Neural-network predictions for materials that may not exist

[ML-r2SCAN+rVV10] non-crystalline GeGaOxNy (Ge:Ga = 51:49, O:N = 50:50) (remark: a learned potential made the glass): density = 5.0 g cm⁻³
[ML-r2SCAN+rVV10] non-crystalline In0.7Al0.12Zn0.1Ga0.08O1.45 (remark: a learned potential made the glass): density = 6.3 g cm⁻³
[ML-r2SCAN+rVV10] amorphous Si87B13 oxynitride with 50% N (remark: a learned potential made the glass): density = 2.6 g cm⁻³
[ML-r2SCAN] a-Co0.38Fe0.24B0.38 (remark: a learned potential made the glass): density = 7.5 g cm⁻³
[ML-r2SCAN+rVV10] amorphous Ge30Si6Se64 (remark: a learned potential made the glass): density = 4.1 g cm⁻³
[ML-r2SCAN+rVV10] non-crystalline Ge0.11As0.39Se0.5 (remark: a learned potential made the glass): density = 4.4 g cm⁻³
[ML-r2SCAN+rVV10] non-crystalline Ge0.15As0.35Se0.42S0.08 (remark: a learned potential made the glass): density = 4.2 g cm⁻³
[ML-r2SCAN+rVV10] amorphous Ti30Fe29Ca26Y15 oxide (remark: a learned potential made the glass): density = 4.2 g cm⁻³
[ML-r2SCAN+rVV10] non-crystalline Sb0.32Se0.68 (remark: a learned potential made the glass): density = 5.1 g cm⁻³
[ML-r2SCAN+rVV10] amorphous In58C6Te23Se13 (remark: a learned potential made the glass): density = 6.1 g cm⁻³
[ML-r2SCAN] non-crystalline Co0.31Fe0.18B0.51 (remark: a learned potential made the glass): density = 7.0 g cm⁻³
[ML-r2SCAN+rVV10] non-crystalline AlBaSiZrOxNy (Al:Ba:Si:Zr = 50:35:8:7, O:N = 88:12) (remark: a learned potential made the glass): density = 4.2 g cm⁻³
[ML-r2SCAN+rVV10] amorphous Sb66Si34 oxide (remark: a learned potential made the glass): density = 4.6 g cm⁻³
[ML-r2SCAN+rVV10] glassy SiO2-La2O3-Al2O3 (molar ratio 88.9:7.8:3.3) (remark: a learned potential made the glass): density = 2.9 g cm⁻³
[ML-r2SCAN+rVV10] non-crystalline La0.35Zn0.35Nb0.3O1.625 (remark: a learned potential made the glass): density = 5.7 g cm⁻³
[ML-r2SCAN+rVV10] amorphous Bi61Ni39 oxide (remark: a learned potential made the glass): density = 8.0 g cm⁻³